Estimates, from a fitted model

For each compound: ML-estimated bulk modulus B [gigapascals]; ML-estimated Debye characteristic temperature [K]; ML-estimated energy of formation [eV/atom]; ML-estimated elastic modulus [GPa]; ML-estimated coefficient of thermal conductivity [W/(m K)]
TiP2 | 151 641 -0.9 238 12.7
F (fluorine) | 4.01 157 -0.22 8.9 2.33
Tb6Nb4Sn6O31 | 158 448 -2.9 183 2.27
CeSnO<sub>3</sub>F | 133 400 -3.1 154 3.02
Cr<sub>7</sub>B<sub>3</sub> | 271 802 -0.30 454 30.6
AsH<sub>2</sub>ONF<sub>10</sub> | 10.0 205 -1.5 14.6 1.07
Al2Ni0.6Pb0.4O4 | 145 527 -2.8 155 3.09
CaTi<sub>0.92</sub>Si<sub>1.08</sub>O<sub>5</sub> | 124 627 -3.3 185 3.91
Ge0.71Sn0.29 | 66 292 0.03 86 7.3
Bi<sub>2</sub>LuO<sub>5</sub> | 88 287 -2.1 116 1.36
BiC<sub>6</sub>IN<sub>4</sub>O | 12.8 167 0.29 16.3 1.83
K<sub>4</sub>MnBe<sub>3</sub>Ag<sub>3</sub>F<sub>15</sub> | 46.3 279 -2.8 42.6 1.11
Tb<sub>2</sub>VS | 79 244 -1.1 99 4.15
SrCoGe<sub>3</sub> | 76 310 -0.42 108 18.9
CrOI | 30.2 240 -1.5 57 5.8
Nd<sub>0.4</sub>La<sub>0.6</sub>S | 85 267 -2.3 100 29.6